Estimates, from a fitted model

Table. ML-estimated fundamental band gap [electronvolts].
SrAu(IO3)5 2.54
K0.97Li0.03AsW2O9 3.59
Mg0.9Zn0.1S 4.75
NaNb0.25Ta0.75Cu2S4 2.46
Ba3Nd6Ag4Si2S18 2.47
barium pyroarsenate (Ba2As2O7) [#12] 4.89
Li4.45Mn0.55IrO6 0.55
Y1.3Gd0.7Na0.3O2.92 5.54
RhCl0.25I2.75 1.18
Rb3Er3Zn3As4Se15 1.79
SmMnSeO 1.54
Ga2Os 0.47
YbBaBrO2 [Cmcm] 3.68
Cd0.94Mg0.06CO3 [#167] 4.86
CrLa4Lu6O18 2.84
CaNa2.4Cs3.6O4 3.29
Mo0.97Ta0.03S2 1.84
Ag2Hg3(SnS4)2 1.66
La5Cu6.33S6.25Te0.75O4 2.16
WS0.95Se1.05 [#194] 1.77
Ba2EuF7 4.73
Ge0.88Zr0.005Sb0.09Bi0.01Te 0.67
RbY3O5 5.37
Sr2Ru0.33Fe0.67O4 0.97
LiAsSe1.6Te0.4 0.94
La0.66Y0.34H3 2.14
CeCd3P2.4As0.6 [#194] 0.68
NdCl0.6Br2.4 4.64
Mn3Te2IO7 3.02
Ba2Ca1.94Sr0.06P2O [#139] 1.44
BaBiO2Br 3.48
NiCeCuO3 1.81